Surrogate-model predictions

| Crystal | Theory | Remark | Work of separation [J/m²] |
|---|---|---|---|
| Fm-3m Pt(100) on I41/amd TiO2(101) | estimated r²SCAN+rVV10 | this method failed a lab check: work of separation | 1.02 |
| Fm-3m Ni(111)/I4/mcm Fe2B(001) | estimated r²SCAN+rVV10 | - | 4.43 |
| I41/amd ScVO4(100) on P63mc CdS(10-10) | estimated r²SCAN+rVV10 | - | 0.35 |
| Cmcm YSi(001)/Pm-3m NiAl(110) | estimated r²SCAN+rVV10 | - | 2.27 |
| P63/mmc Hf(0001)/Pm-3m TbZn(111) | estimated r²SCAN+rVV10 | - | 2.78 |
| Pm-3m MgAu(111)/P4/mmm MnIr(101) | estimated r²SCAN+rVV10 | - | 2.65 |
| P-421c Pd4S(100)/P63mc BeO(10-10) | estimated r²SCAN+rVV10 | this method failed a lab check: work of separation | 0.99 |
| Fm-3m Ca(100)/P63/mmc WS2(0001) | estimated r²SCAN+rVV10 | this method failed a lab check: work of separation | 1.19 |
| Fm-3m YSb(100) on I4/mmm Ba2ZrS4(001) | estimated r²SCAN+rVV10 | this method failed a lab check: work of separation | 0.61 |
| Pnnm NiSb2(010)/Pm-3m SrTiO3(100) | estimated r²SCAN+rVV10 | this method failed a lab check: work of separation | 0.7 |
| Sc(0001) on NaF(001) (rock salt structure) | estimated r²SCAN+rVV10 | this method failed a lab check: a work of adhesion's change between two substrates | 0.55 |
| Zr(0001)/SiC(11−20) (4H structure) interface | estimated r²SCAN+rVV10 | this method failed its lab check | 4.15 |
| R-3m PdCoO2(0001)/C2/c BiVO4(11-1) | estimated r²SCAN+rVV10 | this method failed a lab check: work of separation | 1.84 |
| Cmcm FeAl6(001)/R-3m Ge4As2Te7(0001) | estimated r²SCAN+rVV10 | this method failed a lab check: work of separation | 0.99 |
| Pm-3m Ni3Ge(110)/I-43d Cu15Si4(110) | estimated r²SCAN+rVV10 | - | 4.36 |
| P63/mmc Ho(10-11) on I41/amd TbVO4(100) | estimated r²SCAN+rVV10 | this method failed a lab check: work of separation | 2.63 |
| I-42d CuAlS2(110) on P2/c Lu2WO6(001) | estimated r²SCAN+rVV10 | - | 1.59 |
| I4/mcm Mo5Si3(101)/Fm-3m Ni(110) | estimated r²SCAN+rVV10 | - | 4.49 |
| Pnma NiSi(001) on R-3m AgScO2(11-20) | estimated r²SCAN+rVV10 | this method failed a lab check: work of separation | 1.94 |
| P213 CoSi(100) on R-3m NiBr2(0001) | estimated r²SCAN+rVV10 | this method failed a lab check: work of separation | 0.4 |
| I4/mmm La2O2Te(101)/P-3m1 BaMg2As2(0001) | estimated r²SCAN+rVV10 | - | 0.9 |
| Pm-3m ScRh3(110)/I-42d CuAlS2(101) | estimated r²SCAN+rVV10 | this method failed a lab check: work of separation | 2.07 |
| Fm-3m Ag(110)/Pbcn CaNb2O6(100) | estimated r²SCAN+rVV10 | this method failed a lab check: work of separation | 0.51 |
| R-3m Pt2Te3(0001)/P6/mmm YSi2(11-20) | estimated r²SCAN+rVV10 | - | 0.74 |